Surrogate-model predictions

{"formula": "hexagonal vanadium aluminum carbide (0001) grown on L21 Co2FeAl (110)", "xc": "ML-predicted r2SCAN+rVV10", "interfacial work of separation [J m-2]": 5.31}
{"formula": "hexagonal tungsten mononitride (10-10) grown on cubic SrMg (100)", "xc": "ML-predicted r2SCAN+rVV10", "interfacial work of separation [J m-2]": 2.22}
{"formula": "P-3m1 CaMg2N2(10-11) on Fm-3m TbN(100)", "xc": "ML-predicted r2SCAN+rVV10", "interfacial work of separation [J m-2]": 1.47}
{"formula": "bcc vanadium (110) grown on orthorhombic disilicon dinitride oxide (110)", "xc": "ML-predicted r2SCAN+rVV10", "remark": "this method failed a lab check: work of separation", "interfacial work of separation [J m-2]": 2.85}
{"formula": "bcc chromium (110) grown on tetragonal TiGa3 (112)", "xc": "ML-predicted r2SCAN+rVV10", "interfacial work of separation [J m-2]": 3.43}
{"formula": "I4/mcm TiSb2(110) on I41/amd SrCu2O2(100)", "xc": "ML-predicted r2SCAN+rVV10", "remark": "this method failed a lab check: work of separation", "interfacial work of separation [J m-2]": 1.1}
{"formula": "copper (111) on FeB-type hafnium monosilicide (210)", "xc": "ML-predicted r2SCAN+rVV10", "remark": "this method has passed no lab check, and failed one on pairs that react", "interfacial work of separation [J m-2]": 2.98}
{"formula": "silver (111) on cubic perovskite-type potassium magnesium fluoride (110)", "xc": "ML-predicted r2SCAN+rVV10", "remark": "this method failed a lab check: a work of adhesion's change between two substrates", "interfacial work of separation [J m-2]": 0.42}
{"formula": "P-6m2 TaN(10-10) on Fm-3m Na2Te(110)", "xc": "ML-predicted r2SCAN+rVV10", "remark": "this method failed a lab check: work of separation", "interfacial work of separation [J m-2]": 0.43}
{"formula": "tetragonal tantalum arsenide (103) grown on orthorhombic chrome carbide (001)", "xc": "ML-predicted r2SCAN+rVV10", "interfacial work of separation [J m-2]": 3.23}
{"formula": "titanium disilicide (111) (Fddd) grown on fcc silver (110)", "xc": "ML-predicted r2SCAN+rVV10", "interfacial work of separation [J m-2]": 1.92}
{"formula": "bcc tungsten (110) grown on trigonal zirconium disulfide (0001)", "xc": "ML-predicted r2SCAN+rVV10", "remark": "this method failed a lab check: work of separation", "interfacial work of separation [J m-2]": 1.81}